Ti2GaN (0001) grown on HoRh (100) | ML-r²SCAN+rVV10 | contact potential difference V_CPD: 0.57 eV
NbAs (001) grown on Zr3Ge (100), coincidence cell 2 | ML-r²SCAN+rVV10 | contact potential difference V_CPD: 0.63 eV
CaTi2O4 (001) grown on Ru (0001) | ML-r²SCAN+rVV10 | contact potential difference V_CPD: -2.30 eV
Ag (111) grown on HfSi (001) | ML-r²SCAN+rVV10 | contact potential difference V_CPD: 0.72 eV